Approximate values from a learned model for materials that may not exist:

With an ML model of a dielectric-dependent hybrid with spin–orbit coupling, we obtain for the β-Ga1.75In0.25O3/β-AlGa0.75In0.25O3 heterojunction, coherently strained to (010)-oriented β-Al0.5Ga1.5O3 (remark: this method failed a lab check) a valence band step from β-AlIn0.25Ga0.75O3 to β-In0.25Ga1.75O3 of 0.06 eV.

With an ML model of a dielectric-dependent hybrid with spin–orbit coupling, we obtain for PbHf0.75Ti0.25O3/Ba0.5Pb0.5Hf0.25Ti0.75O3 on Ba0.5Sr0.5Zr0.75Ti0.25O3(001) (remark: this method failed a lab check) a valence band step from Ba0.5Pb0.5Hf0.25Ti0.75O3 to PbHf0.75Ti0.25O3 of 0.28 eV.

With an ML model of a dielectric-dependent hybrid with spin–orbit coupling, we obtain for the KNbO3/Sr0.5Ba0.5ZrO3 heterojunction, coherently strained to (001)-oriented PbZrO3 (remark: this method failed a lab check) a valence band step from Ba0.5Sr0.5ZrO3 to KNbO3 of 0.72 eV.

With an ML model of a dielectric-dependent hybrid with spin–orbit coupling, we obtain for the SrSnO3/NaTaO3 heterojunction, coherently strained to (001)-oriented BaTiO3 (remark: this method failed a lab check) a valence band step from NaTaO3 to SrSnO3 of -0.49 eV.